# Predictions of a model fitted to DFT for materials that may not exist

ML-DFT-r2SCAN run on monoclinic AgNi2B5O10 (space group P2_1/m) finished: electronic permittivity = 3.63
ML-DFT-r2SCAN run on orthorhombic ScAl3SiC4 (space group P2_12_12) finished: formation energy = -0.34 eV/atom
ML-r2SCAN with HSE06 band edges run on VB2 on a Ge(110) substrate (remark: this method failed a lab check) finished: electron barrier = 0.51 eV
ML-r2SCAN with hybrid band edges run on amorphous Lu2Ti2O7 on a GaN substrate (remark: a learned potential made the glass; this method failed a lab check) finished: electron barrier = 1.02 eV
ML-DFT-r2SCAN run on ZrTiCoPd (space group P4mm) finished: formation energy = -0.44 eV/atom
ML-r2SCAN+rVV10 run on triclinic Si16H18N2O9 (space group P1) finished: electron effective mass = 2.9 m_e
ML-DFT-r2SCAN run on Bi2Zn13TiO8F24 (space group R3c) finished: electronic permittivity by r2SCAN = 3.39
ML-DFT-r2SCAN run on trigonal Be3Al2C3 (space group P3m1), (0001) slab finished: ionization potential = 3.61 eV